Estimated by a model fitted to DFT

Q: What does surrogate r2SCAN+rVV10 give for Zn (0001) on top of Ca-ended CaTiO3 (010) (remark: this method failed a lab check: a work of adhesion's change between two substrates)?
A: The interfacial work of separation is 0.75 J m⁻².

Q: What does surrogate r2SCAN+rVV10 give for the TiSi (210) (Pnma)/BiGaO3 (100) (Pcca) interface (remark: this method failed a lab check: work of separation)?
A: The interfacial work of separation is 1.9 J m⁻².

Task: estimate the surrogate r2SCAN+rVV10 result for P6222 TaGe2(10-10) on Pnna BiTaO4(110) (remark: this method failed a lab check: work of separation).
Answer: interfacial work of separation 1.95 J m⁻²

Task: estimate the surrogate r2SCAN+rVV10 result for the ThSe (100) (Fm-3m)/TaMoN (001) (P4/nmm) interface.
Answer: interfacial work of separation 1.52 J m⁻²

Q: What does surrogate r2SCAN+rVV10 give for Fm-3m ErAs(100) on Fd-3m TiW(100) [bcc (100)]?
A: The interfacial work of separation is 2.36 J m⁻².

Task: estimate the surrogate r2SCAN+rVV10 result for the ZrNi3 (10-10) (P6_3/mmc)/Pd (100) (Fm-3m) interface.
Answer: interfacial work of separation 4.24 J m⁻²

Task: estimate the surrogate r2SCAN+rVV10 result for the HfN (100) (Fm-3m)/Ca2PI (10-14) (R-3m) interface (remark: this method failed a lab check: work of separation).
Answer: interfacial work of separation 0.85 J m⁻²

Task: estimate the surrogate r2SCAN+rVV10 result for the MoTe2 (001) (P2_1/m)/Ni2B (211) (I4/mcm) interface.
Answer: interfacial work of separation 1.35 J m⁻²

Task: estimate the surrogate r2SCAN+rVV10 result for the ScS (100) (Fm-3m)/NbP (001) (I4_1md) interface.
Answer: interfacial work of separation 2.24 J m⁻²

Task: estimate the surrogate r2SCAN+rVV10 result for Pnma BeAl2O4(100) on P42/mnm MnO2(101).
Answer: interfacial work of separation 2.84 J m⁻²

Q: What does surrogate r2SCAN+rVV10 give for the TaP (001) (I4_1md)/Ca4P2O (001) (I4/mmm) interface (remark: this method failed a lab check: work of separation)?
A: The interfacial work of separation is 1.8 J m⁻².

Q: What does surrogate r2SCAN+rVV10 give for the Nb3S4 (10-10) (P6_3/m)/Co (110) (Fm-3m) interface?
A: The interfacial work of separation is 2.17 J m⁻².